Task: estimate the ML-r²SCAN result for a (11-21)-oriented NaEuGdH6 surface (space group P3, No. 143).
Answer: ionization energy 2.61 eV

Q: What does ML-HSE06 give for Cs2HgSnS4 (space group P2/c, No. 13)?
A: The estimated energy band gap is 3.05 eV.

Task: estimate the ML-HSE06 + spin-orbit coupling result for the junction between ZnSe1−xTex (x = 0.125) and Al0.5625Ga0.4375As0.9375Sb0.0625, strained to GaAs (110) (remark: this method failed a lab check).
Answer: valence band lineup (ZnSe0.875Te0.125 measured from Al0.5625Ga0.4375As0.9375Sb0.0625) -0.58 eV

Q: What does ML-r2SCAN with HSE06 band edges give for a F-for-S substitution in Mg2ZnSeS2 (space group Cmc2_1, No. 36) (in the growth that favours it most) (remark: further charges may be stable)?
A: The energy of defect formation with the Fermi level at the gap centre is 1.01 eV.